According to ML-r2SCAN+rVV10, AgY2GeNb4 [I222] has a ρ0λ along the best axis of 15.6 ×10⁻¹⁶ Ω m². According to ML-r2SCAN meta-GGA, Ir2LaPd [P4/nmm] has a ρ0λ along the best axis of 11.4 ×10⁻¹⁶ Ω m². According to ML-r2SCAN meta-GGA, BaAu4Sn [Cmcm] has a ρ0λ along the best axis of 18.6 ×10⁻¹⁶ Ω m². According to ML-r2SCAN meta-GGA, CaNi8Ta3 [R3m] has a ρ0λ along the best axis of 15.9 ×10⁻¹⁶ Ω m². At the ML-r2SCAN meta-GGA level, Y12Sc8Nb2Al3Sn5C10 [P4/mmm] shows a ρ0λ along the best axis of 31.5 ×10⁻¹⁶ Ω m². At the ML-r2SCAN meta-GGA level, SmGa6 [P4/nbm] shows a ρ0λ along the best axis of 23.0 ×10⁻¹⁶ Ω m². According to ML-r2SCAN meta-GGA, ScNi12 [I4/mmm] has a ρ0λ along the best axis of 9.1 ×10⁻¹⁶ Ω m². At the ML-r2SCAN meta-GGA level, Ca5Ag2In [I4/mcm] shows a ρ0λ along the best axis of 26.9 ×10⁻¹⁶ Ω m². According to ML-r2SCAN meta-GGA, Mo2In2Al [P-3m1] has a ρ0λ along the best axis of 11.6 ×10⁻¹⁶ Ω m². According to ML-r2SCAN meta-GGA, Ni2Au2Ga3 [Cmmm] has a ρ0λ along the best axis of 9.1 ×10⁻¹⁶ Ω m². At the ML-r2SCAN meta-GGA level, YZrTe [P3m1] shows a ρ0λ along the best axis of 20.8 ×10⁻¹⁶ Ω m². According to ML-r2SCAN meta-GGA, Cr5As [Cmmm] has a ρ0λ along the best axis of 17.8 ×10⁻¹⁶ Ω m². According to ML-r2SCAN meta-GGA, Au3Ga [Cmcm] has a ρ0λ along the best axis of 11.6 ×10⁻¹⁶ Ω m². According to ML-r2SCAN meta-GGA, niobium monoselenide [Ama2] has a ρ0λ along the best axis of 18.1 ×10⁻¹⁶ Ω m². At the ML-r2SCAN meta-GGA level, NiPdSb [Pmn21] shows a ρ0λ along the best axis of 10.4 ×10⁻¹⁶ Ω m². At the ML-r2SCAN meta-GGA level, Os6RuMg [Amm2] shows a ρ0λ along the best axis of 7.6 ×10⁻¹⁶ Ω m². According to ML-r2SCAN+U, Tl3Ni2AlO9 [P-3m1] has a ρ0λ along the best axis of 42.4 ×10⁻¹⁶ Ω m². According to ML-r2SCAN meta-GGA, LuKBi2 [P4/nmm] has a ρ0λ along the best axis of 17.3 ×10⁻¹⁶ Ω m². At the ML-r2SCAN+rVV10 level, NbAlTe4 [Pmn21] shows a ρ0λ along the best axis of 83 ×10⁻¹⁶ Ω m². According to ML-r2SCAN meta-GGA, SrCu4Al [Cmcm] has a ρ0λ along the best axis of 10.3 ×10⁻¹⁶ Ω m². At the ML-r2SCAN meta-GGA level, PdAu10Ga2 [Fmmm] shows a ρ0λ along the best axis of 11.3 ×10⁻¹⁶ Ω m². At the ML-r2SCAN meta-GGA level, Zr10CrBi5 [I422] shows a ρ0λ along the best axis of 17.4 ×10⁻¹⁶ Ω m². At the ML-r2SCAN+rVV10 level, Sn6Te4Pt3Pb2Se4 [Cc] shows a ρ0λ along the best axis of 122 ×10⁻¹⁶ Ω m². At the ML-r2SCAN meta-GGA level, NbVCP [P63mc] shows a ρ0λ along the best axis of 11.9 ×10⁻¹⁶ Ω m².